Surrogate-model predictions

surrogate r2SCAN+rVV10 gives P63/mmc Zr(0001) on F-43m AlSb(111)A (remark: this method failed a lab check: work of separation) a work of separation of 2.44 J/m².
surrogate r2SCAN+rVV10 predicts that rock-salt TbTe(100)/orthorhombic Na$_2$PtO$_2$(011) (remark: this method failed a lab check: work of separation) has a work of separation of 0.53 J/m².
surrogate r2SCAN+rVV10 gives hexagonal MgB$_2$(10$\bar{1}$0)/orthorhombic Ru$_2$Si(100) a work of separation of 6.1 J/m².
surrogate r2SCAN+rVV10 predicts that tetragonal AlGaAs$_2$(100) [zincblende (110)]/tetragonal PrOI(001) has a work of separation of 0.21 J/m².
surrogate r2SCAN+rVV10 gives hexagonal Cr$_2$AlC(0001)/cubic Ca$_3$BiN(100) (remark: this method failed a lab check: work of separation) a work of separation of 1.89 J/m².
surrogate r2SCAN+rVV10 predicts that bcc Ta(100)/orthorhombic CaAg(111) has a work of separation of 2.13 J/m².
surrogate r2SCAN+rVV10 predicts that orthorhombic BaAg$_2$(121)/hexagonal YB$_2$(11$\bar{2}$0) has a work of separation of 1.76 J/m².
surrogate r2SCAN+rVV10 gives hexagonal Mg(10$\bar{1}$0)/cubic LuPd(100) a work of separation of 2.27 J/m².
surrogate r2SCAN+rVV10 predicts that Fm-3m Cs2PtCl6(100) on Fm-3m BaSe(100) has a work of separation of 0.18 J/m².
surrogate r2SCAN+rVV10 predicts that cubic TiIr$_3$(100)/hexagonal Dy(10$\bar{1}$0) has a work of separation of 4.57 J/m².
surrogate r2SCAN+rVV10 gives Pm-3m TiIr3(110) on P42/mnm IrO2(100) a work of separation of 3.7 J/m².
surrogate r2SCAN+rVV10 gives P63/mmc Be(10-11) on R-3m BaGeF6(11-20) (remark: this method failed a lab check: work of separation) a work of separation of 0.71 J/m².
surrogate r2SCAN+rVV10 predicts that Pm-3m LaPb3(111) on P63/mmc Ti2GaC(0001) has a work of separation of 2.84 J/m².
surrogate r2SCAN+rVV10 predicts that Rh(111) on Ta3N5(011) (pseudobrookite structure) (remark: this method failed its lab check) has a work of separation of 2.1 J/m².
surrogate r2SCAN+rVV10 gives CsCl-type NdCd(111)/cubic HoTl(110) a work of separation of 1.95 J/m².
surrogate r2SCAN+rVV10 predicts that hexagonal Ta$_4$AlC$_3$(0001)/orthorhombic LaAsTe(100) (remark: this method failed a lab check: work of separation) has a work of separation of 2.26 J/m².
surrogate r2SCAN+rVV10 predicts that tetragonal WSi$_2$(001)/cubic TmAu(100) has a work of separation of 3.81 J/m².
surrogate r2SCAN+rVV10 gives P63/mmc Sr(0001) on Fm-3m PbSe(100) (remark: this method failed a lab check: work of separation) a work of separation of 1.41 J/m².
surrogate r2SCAN+rVV10 predicts that P42/mnm GeO2(100) on Fm-3m PbS(110) has a work of separation of 0.72 J/m².
surrogate r2SCAN+rVV10 gives Pm-3m TaIr3(100) on Cmcm NiB(111) a work of separation of 5.05 J/m².
surrogate r2SCAN+rVV10 predicts that orthorhombic PdF$_4$(100)/cubic Ge(100) has a work of separation of 3.9 J/m².
surrogate r2SCAN+rVV10 predicts that cubic SrPd$_2$(111)/delafossite PtCoO$_2$(0001) has a work of separation of 3.56 J/m².
surrogate r2SCAN+rVV10 gives tetragonal CdZnTe$_2$(001) [zincblende (100)]/chalcopyrite-type CuPN$_2$(101) a work of separation of 1.29 J/m².
surrogate r2SCAN+rVV10 predicts that rhombohedral NiS(11$\bar{2}$0)/monoclinic Ni$_5$Ge$_3$(110) has a work of separation of 2.08 J/m².
surrogate r2SCAN+rVV10 predicts that tetragonal Sr$_4$As$_2$O(001)/rhombohedral B(01$\bar{1}$2) has a work of separation of 2.01 J/m².
surrogate r2SCAN+rVV10 predicts that cubic ZrRu(110)/cubic AlAs(110) (remark: this method failed a lab check: work of separation) has a work of separation of 2.68 J/m².
surrogate r2SCAN+rVV10 predicts that Cr(110) bonded to OsO$_2$(110) (remark: this method has passed no lab check, and failed one on pairs that react) has a work of separation of 3.97 J/m².
surrogate r2SCAN+rVV10 predicts that Fm-3m ZrB12(100) on I-42m Cu2ZnGeS4(001) (remark: this method failed a lab check: work of separation) has a work of separation of 1.58 J/m².
surrogate r2SCAN+rVV10 gives P42/mnm MgH2(100) on I41/amd ZrSiO4(110) a work of separation of 2 J/m².
surrogate r2SCAN+rVV10 gives CuZn(110) on V2C(111) (ζ-Fe2N structure) (remark: this method has passed no lab check, and failed one on pairs that react) a work of separation of 3.07 J/m².
surrogate r2SCAN+rVV10 predicts that hexagonal Hf(10$\bar{1}$1)/cubic K$_2$SiF$_6$(111) (remark: this method failed a lab check: work of separation) has a work of separation of 0.44 J/m².
surrogate r2SCAN+rVV10 predicts that orthorhombic SrHfO$_3$(010)/tetragonal HfO$_2$(001) has a work of separation of 1.93 J/m².